Machine-learning estimates, not calculations

Q: What does ML-HSE06 hybrid DFT give for gallium-site carbon adjacent to gallium-site hafnium in zinc blende GaAs (F4̄3m, No. 216)?
A: The E_bind (energy cost of separating the pair) for neutral pair from neutral constituents is 0.77 eV.